Machine-learning estimates, not calculations

crystal & functional & remark & work of separation [J/m²] \\
\hline
Ti$_3$Se$_4$(10-10)/Tm$_2$O$_2$S(0001) interface & ML-r2SCAN+rVV10 & this method failed a lab check: work of separation & 1.43 \\
WC(10-10)/Nb$_2$B$_3$(010) interface & ML-r2SCAN+rVV10 & - & 5.07 \\
Fm-3m HfB12(111) on P63/mmc ZrNi3(0001) & ML-r2SCAN+rVV10 & - & 5.72 \\
P21/m Nb2Se3(10-1) on R-3m Ge4As2Te7(0001) & ML-r2SCAN+rVV10 & this method failed a lab check: work of separation & 0.34 \\
WB(112)/tetragonal YSi$_2$(001) interface & ML-r2SCAN+rVV10 & - & 2.8 \\
MgAl$_2$Se$_4$(0001)/CuGaSe$_2$(101) interface & ML-r2SCAN+rVV10 & - & 0.19 \\
IrO$_2$(100)/ScGe(001) interface & ML-r2SCAN+rVV10 & - & 4.29 \\
TiAlN$_2$(110) [rock salt (100)]/Hf$_2$Si(001) interface & ML-r2SCAN+rVV10 & - & 3.26 \\
Ta(110)/ZrSe$_2$(0001) interface & ML-r2SCAN+rVV10 & this method failed a lab check: work of separation & 1.9 \\
MgAl$_2$Se$_4$(0001)/CaCd$_2$As$_2$(0001) interface & ML-r2SCAN+rVV10 & - & 0.28 \\
CrB$_4$(101)/Cr$_5$B$_3$(001) interface & ML-r2SCAN+rVV10 & - & 5.91 \\
Co$_2$MnSi(110)/AlAs(110) interface & ML-r2SCAN+rVV10 & this method failed a lab check: work of separation & 2.3 \\
Ti$_3$Se$_4$(10-10)/Re(10-11) interface & ML-r2SCAN+rVV10 & - & 2.24 \\
W$_2$C(101) covered by CuPd(110) & ML-r2SCAN+rVV10 & this method has passed no lab check, and failed one on pairs that react & 3.73 \\
TiAl(001)/In$_4$Se$_3$(010) interface & ML-r2SCAN+rVV10 & this method failed a lab check: work of separation & 2.03 \\
SnO(001) covered by Tl(0001) & ML-r2SCAN+rVV10 & this method failed a lab check: a work of adhesion's change between two substrates & 0.4 \\